Q: What does an ML model of an optimally tuned hybrid with spin-orbit coupling give for rhombohedral LaAc$_{3}$Al$_{4}$O$_{12}$ [R-3m]?
A: The predicted VBM–CBM gap is 6.25 eV.

Q: What does ML-HSE06 give for rhombohedral SrHf(BO$_{3}$)$_{2}$ [R-3]?
A: The predicted VBM–CBM gap is 6.97 eV.

Q: What does ML-HSE06 give for monoclinic ZnNiP$_{2}$S$_{6}$ [P2$_{1}$/c]?
A: The predicted VBM–CBM gap is 2.90 eV.

Q: What does ML-HSE06 give for Sr2LuAlSe5 [P3m1]?
A: The predicted VBM–CBM gap is 1.72 eV.